Estimates, from a fitted model

For each compound: ML-estimated shear modulus [GPa]; ML-estimated polycrystalline bulk modulus [GPa]
CrSe2 (chromium diselenide) 27.4 42.8
Cu2In0.04Ge0.96Se3 22.1 49.3
CuCdGaSe3 22.8 61
MgNb2Se0.04S3.96 56 96
InFe2B2 87 148
Pb4Br6O 9.4 23.1
Sm2SrGa2O7 83 159
V6B5 212 259
Pd3VSr 40.1 107
Ce0.9Yb0.1 13.1 20.3
GdNi0.324Co0.396Bi1.91 29.0 69
As0.3P0.7Cl3 4.59 8.2
Fd-3m Li2Pr 8.3 21.2
RbBr0.95Cl0.05 6.6 14.3
CoGa2 70 128
IrSi2Er 66 160
VNbCa 26.5 74
Mn0.8Fe0.2 75 124
Ga3Nb2Ti3 77 138
Hg6Ge5N2O13 27.2 74
PtAg2Mn2F10 18.5 57
Ce0.8Pr0.2B6.2 118 173
F4FeLi 34.3 61
LuF2 38.7 88